Properties predicted by machine learning for materials that may not exist.

- Al0.3125Ga0.6875As/In0.0625Al0.0625Ga0.875P heterojunction (substrate: In0.75Al0.25P(001)): ML-HSE06 with spin–orbit coupling (remark: this method failed a lab check) CBO (In0.0625Al0.0625Ga0.875P relative to Al0.3125Ga0.6875As) -0.10 eV
- Pd (P4132), dilute Ca solute: ML-DFT (r2SCAN) enthalpy of dissolution of the solute from its elemental form -1.93 eV
- Mg2BiO2(BO3) (Pbam, #55): ML-r²SCAN+U and HSE06 static dielectric constant κ 12.8
- Al5P3Te3 (C2, #5): ML-HSEsol predicted Eg 1.45 eV
- amorphous tellurium calcium germanium oxide (Ca/(Te+Ca+Ge) = 0.16, Ge/(Te+Ca+Ge) = 0.03): ML-r²SCAN+rVV10 (remark: a learned potential made the glass) density (d) 5.22 g/cc
- TaNbNiO6 (P2_1/m, #11): ML-DFT (r2SCAN) average linear thermal expansion coefficient at 300 K 5.7 10⁻⁶/K
- MgV3O6 (P1, #1): ML-hybrid DFT (HSE06) predicted Eg 1.85 eV
- AgCuIn2S4 (I-42m, #121), Sr_Ag: ML-r²SCAN with HSE06 band edges (remark: further charges may be stable) transition level ε(+1/0) measured from the VBM 1.05 eV